crystal, space group, system, functional, remark, result
cubic Cd1 Se1, F-43m, "yttrium dopant on a cadmium site, in the growth regime where the defect forms most readily", ML-r²SCAN+rVV10 with HSE06 band edges, further charges may be stable, energy of defect formation with the Fermi level at the gap centre 0.30 eV
triclinic La1 O44 Ru7 Ti16, P1, -, ML-r²SCANh, -, formation energy per atom -2.76 eV atom⁻¹
monoclinic Cu1 O4 Pb1 Si1 Tl1, P2_1, -, ML-r²SCAN+U, -, electron effective mass 0.81 m_0
cubic K1 N2 Nb1, Fd-3m, -, "ML-r²SCAN, quasi-harmonic to first order", -, αV/3 at 300 K (r2SCAN) 3.4 ppm/°C
monoclinic F1 O9 P2 Pb2 Ta1, P2_1, -, ML-r2SCAN, -, ε∞ 3.53
Y2C on SiGe(110), -, -, ML-r²SCAN with HSE06 band edges, this method failed a lab check, n-type Schottky barrier 0.61 eV
tetragonal Ga1 N1 Sc2, P4/mmm, -, ML-r2SCAN, -, modulus of rigidity 86 GPa
Nb, Im-3m, dilute P solute, ML-r2SCAN, -, solution energy E_sol (elemental solute reference) -1.41 eV
NaTmF4, P3, at 300 K, ML-r2SCAN, -, κ_lat without phonon-isotope scattering 2.45 W/mK
glassy Sb22Te37S41, -, -, ML-r²SCAN+rVV10, a learned potential made the glass, Young modulus 19.8 GPa
Y2Lu3Al5S15, P-1, -, ML-HSE06, -, estimated E_gap 3.29 eV
CrPd8, I4/mmm, -, ML-r2SCAN, -, unscreened plasma frequency 5.13 eV
amorphous Al71B14Ga15, -, -, ML-r2SCAN, a learned potential made the glass; the modulus is about 15% above a fully relaxed glass's, Young modulus 88 GPa
monoclinic Ca2 F6 Ra1, C2/m, -, ML-r2SCAN, -, estimated E_gap 6.96 eV
amorphous Ti74Si15Ba11 oxide, -, -, ML-r²SCAN+rVV10, a learned potential made the glass, formation energy relative to the pure elements -3.28 eV atom⁻¹
rhombohedral Br1 Cl1 Sn1, R3m, -, ML-r2SCAN, -, electronic dielectric permittivity εel (r2SCAN meta-GGA) 4.56